PbMn₄La₈Ba₃S₁₅O₅ (Cm)
functional: ML-DFT-r2SCAN
effective mass of holes: 8 mₑ

Ni₂GdSi (Pmma)
functional: ML-DFT-r2SCAN
shear elastic modulus: 54 GPa

RbY2AgS4 (Cmcm)
functional: ML-DFT-r2SCAN
ε_inf: 5.5

Pb₂AsF₇ (Pmn2₁), neutral vacancy on the F sublattice (VF), in the fluorine-rich limit
functional: ML-r2SCAN+rVV10
energy of formation: 4.2 eV

R-3m BaNiF6(11-20) on R-3m Bi2Te2Se(0001)
functional: ML-r2SCAN+rVV10 with HSE06 band edges
VBO (BaNiF₆ relative to Bi₂Te₂Se): -3.7 eV

GaAl₃Sb₄(210) (P4̄3m), from the bulk band edges
functional: ML-r2SCAN+rVV10
ionization potential (IP): 4.8 eV

Na2YMoO4(PO4) (Ibca)
functional: ML-DFT-r2SCAN
shear elastic modulus: 32 GPa

non-crystalline Ge₅₅N₄₅
functional: ML-DFT-r2SCAN
remark: a learned potential made the glass
dens.: 4.9 g/cm3

AlGaBaS₄ (P4/nbm), at 300 kelvin
functional: ML-DFT-r2SCAN
lattice thermal conductivity without isotope scattering: 4 W/mK

Hf(0001) on ZnTiO3(0001) (ilmenite structure)
functional: ML-r2SCAN+rVV10 with HSE06 band edges
barrier height ΦBn: 0.7 eV

NbZrN₂(0001) (R3̄m)
functional: ML-DFT-r2SCAN
surface energy per unit area: 2.7 J m-2

BaSi6AgIN6O4 (P63mc)
functional: ML-r2SCAN+rVV10
remark: without LO-TO splitting
highest Γ-point phonon frequency: 1175 cm⁻¹

AgTi on amorphous SiO2
functional: ML-DFT-r2SCAN
remark: a learned potential made the glass; this method failed a lab check
Φm,eff: 3.9 eV

InₓGa₁₋ₓN (x = 0.25)/InₓGa₁₋ₓN (x = 0.1875), pseudomorphic on ZnO(0001)
functional: ML-HSE06 with spin–orbit coupling
remark: this method failed a lab check
VBO (In₀.₂₅Ga₀.₇₅N relative to In₀.₁₈₇₅Ga₀.₈₁₂₅N): 0.0 eV

monolayer MoSi₂N₄/Sb (0001)
functional: ML-r2SCAN+rVV10
work per unit area to rigidly separate the interface: 0.2 J m-2

Zn₃Pd₂Ca (P6/mmm)
functional: ML-DFT-r2SCAN
formation energy from the elements: -0.6 eV/atom